Estimated by a model fitted to DFT

| Formula | Symmetry | Case | Method | Result |
|---|---|---|---|---|
| wurtzite ZnO | P63mc | Mn on Zn's site next to interstitial Li | surrogate DFT-HSE06 | complex binding energy for Mn_Zn^+1 + Li_i^+1 ⇌ (Mn_Zn-Li_i)^+2 (energy released on pairing) -0.44 eV |
| α-Ge | - | manganese–oxygen complex (Mn_i–O_i) | estimated DFT-HSE06 | complex binding energy for Mn_i^+2 + O_i^0 ⇌ (Mn_i-O_i)^+2 (energy released on pairing) 0.54 eV |